Within ML-r2SCAN+rVV10 shifted to the HSE06 gap, SrYAuS3 [Cmcm] is found to have a η_max of an ideal 0.5 μm thick solar cell (direct transitions only) of 10.1 %.

Within ML-r2SCAN shifted to the HSE06 gap, RbNaTeO4 [P1] is found to have a η_max of an ideal 0.5 μm thick solar cell (direct transitions only) of 0.0 %.

Within ML-r2SCAN+rVV10 shifted to the HSE06 gap, Li2PaBr6 [P-31m] is found to have a η_max of an ideal 0.5 μm thick solar cell (direct transitions only) of 0.3 %.

SnTiO4 [P42/mnm] was studied in ML-r2SCAN shifted to the HSE06 gap, where its η_max of an ideal 0.5 μm thick solar cell (direct transitions only) equals 0.1 %.

Within ML-r2SCAN shifted to the HSE06 gap, Gd2Ni2O5 [P-1] is found to have a η_max of an ideal 0.5 μm thick solar cell (direct transitions only) of 0.7 %.

Within ML-r2SCAN shifted to the HSE06 gap, K2LiAsO4 [Cmc2_1] is found to have a η_max of an ideal 0.5 μm thick solar cell (direct transitions only) of 0.0 %.

KNaThSe3 [Cmcm] was studied in ML-r2SCAN+rVV10 shifted to the HSE06 gap, where its η_max of an ideal 0.5 μm thick solar cell (direct transitions only) equals 1.7 %.

C7F4Cu2S6 [P2_12_12_1] was studied in ML-r2SCAN+rVV10 shifted to the HSE06 gap, where its η_max of an ideal 0.5 μm thick solar cell (direct transitions only) equals 9.0 %.

Within ML-r2SCAN+rVV10 shifted to the HSE06 gap, Cs10Cu2Pt3Se4O6 [Fddd] is found to have a η_max of an ideal 0.5 μm thick solar cell (direct transitions only) of 11.0 %.

Na2KSn2Cl7 [Imm2] was studied in ML-r2SCAN+rVV10 shifted to the HSE06 gap, where its η_max of an ideal 0.5 μm thick solar cell (direct transitions only) equals 12.3 %.

Within ML-r2SCAN shifted to the HSE06 gap, TaVB2O8 [P-1] is found to have a η_max of an ideal 0.5 μm thick solar cell (direct transitions only) of 1.8 %.

Within ML-r2SCAN shifted to the HSE06 gap, LaBi2Te4F [P2_1/m] is found to have a η_max of an ideal 0.5 μm thick solar cell (direct transitions only) of 21.9 %.

RbDy(CO3)2 [C2/c] was studied in ML-r2SCAN shifted to the HSE06 gap, where its η_max of an ideal 0.5 μm thick solar cell (direct transitions only) equals 0.0 %.

LiSmP4O12 [P2_1/c] was studied in ML-r2SCAN shifted to the HSE06 gap, where its η_max of an ideal 0.5 μm thick solar cell (direct transitions only) equals 0.0 %.

Gd2O2IBr [P4mm] was studied in ML-r2SCAN+rVV10 shifted to the HSE06 gap, where its η_max of an ideal 0.5 μm thick solar cell (direct transitions only) equals 0.0 %.

Sr3Lu4O9 [R3] was studied in ML-r2SCAN shifted to the HSE06 gap, where its η_max of an ideal 0.5 μm thick solar cell (direct transitions only) equals 0.0 %.

CH6N2OS [C2/m] was studied in ML-r2SCAN shifted to the HSE06 gap + spin-orbit coupling, where its η_max of an ideal 0.5 μm thick solar cell (direct transitions only) equals 0.0 %.

Within ML-r2SCAN shifted to the HSE06 gap, Ag3Eu(VO4)2 [P2_1/m] is found to have a η_max of an ideal 0.5 μm thick solar cell (direct transitions only) of 11.2 %.

Within ML-r2SCAN+rVV10 shifted to the HSE06 gap, Ga2SnSe6 [C2/c] is found to have a η_max of an ideal 0.5 μm thick solar cell (direct transitions only) of 20.8 %.

Within ML-r2SCAN shifted to the HSE06 gap, Li2CaSnF8 [I-4] is found to have a η_max of an ideal 0.5 μm thick solar cell (direct transitions only) of 0.0 %.

C2H4Bi4O3Cr [P2_1/c] was studied in ML-r2SCAN+rVV10 shifted to the HSE06 gap, where its η_max of an ideal 0.5 μm thick solar cell (direct transitions only) equals 20.0 %.

Y3AlS6 [Cmc2_1] was studied in ML-r2SCAN shifted to the HSE06 gap, where its η_max of an ideal 0.5 μm thick solar cell (direct transitions only) equals 1.2 %.

Within ML-r2SCAN+rVV10 shifted to the HSE06 gap, Ga7As3O18 [P2_1/c] is found to have a η_max of an ideal 0.5 μm thick solar cell (direct transitions only) of 0.1 %.

CsNa2CeHgBr9 [P3m1] was studied in ML-r2SCAN+rVV10 shifted to the HSE06 gap, where its η_max of an ideal 0.5 μm thick solar cell (direct transitions only) equals 13.5 %.